Estimates, from a fitted model

Columns: ML-estimated enthalpy of formation [eV/atom]; ML-estimated volume modulus [GPa]
S2Pb: -0.36 56
SnCd2S4: -0.66 49
As0.8Sb0.2: -0.03 46
Pd2Eu3Rb4I18: -1.23 13
Nd6SrGe7O24: -2.86 130
LiKIBrCl2: -1.37 13
As0.01P0.99: -0.03 26
CuAs0.99P0.01O5.5H4: -1.13 42
Mn6Ta7: -0.17 200
Ta0.15Mo0.85: -0.09 250
In2P5: -0.19 58
Ni2DyI: -0.68 62
Re3Li3Na4S14: -0.83 22
GeH3Br: -0.18 8
RhSn5: -0.26 77
BiCuO3: -0.97 54
Ce3Zn11: -0.34 67
PdV2: -0.15 190
Ti2FeCu: -0.18 140
P2W3O12: -2.23 90
NaSIO2F8: -1.76 16
ZrHo2Se5: -1.87 76
Sc4Rb6Te9: -1.38 22
Gd5Co3: -0.15 50